Values estimated by a neural network for real and hypothetical materials

Calculations on Ag(001) on MgB-ended MgB2(10−14) (aluminium diboride structure) with ML-r2SCAN+rVV10 (remark: this method failed a lab check) yield an interfacial work of separation of 1.88 J m-2.
Calculations on LaErIn2Pd4 (P-6m2) with ML-DFT (r2SCAN) (remark: without LO-TO splitting) yield a highest optical phonon frequency at Γ of 176 cm⁻¹.
Calculations on CePtIn (Pnma) with ML-DFT (r2SCAN) yield a modulus of rigidity (G) of 28.0 GPa.
Calculations on CoW4Zn5 (P4/mmm) with ML-DFT (r2SCAN) yield a heat of formation of 0.11 eV per atom.
With ML-r2SCAN+rVV10, we obtain for Si2CN4(100) [Aea2] deposited on Na2S(110) [Fm-3m], fit 3 (remark: this method failed a lab check) an interfacial work of separation of 0.96 J m-2.
Calculations on GdTeCl (P4/nmm) with ML-r2SCAN+rVV10 yield a bulk elastic modulus of 64 GPa.
With ML-r2SCAN+U, we obtain for Ag5Fe3O6 (I-42d) an estimated bandgap of 0.00 eV.
With ML-DFT (r2SCAN), we obtain for a BiCu7(111) slab (Fm-3m) a ΔE_ads(OOH) at the r²SCAN level of 3.46 eV.